These calculated values have been blurred a little, so none is exact.

Checked the approximate r2SCAN+rVV10 work of separation per unit area for a cubic Laves phase ZrW₂(100)/orthorhombic InI(010) stack (remark: this method failed a lab check: work of separation) and got 2.25 J m⁻².
In approximate r²SCAN, the energy of the lowest-lying structure found with net charge 0 and pair distance 3.43 Å, referenced to the closest pair associated with fluorine substituting for oxygen neighboring magnesium substituting for aluminum in alpha-alumina (R3̄c) is about 0.43 eV.
Approximate r²SCAN rigid work of separation for crystalline AlCr deposited on HfO₂, interfacial oxygen 2 nm⁻² (remark: a learned potential made the glass): about 2.8 J m⁻².
Approximate HSE06 predicts the binding energy (neutral defects, positive if bound) for silicon substituting for lanthanum neighboring strontium substituting for lanthanum in A-lanthanum oxide to be about 4.17 eV.
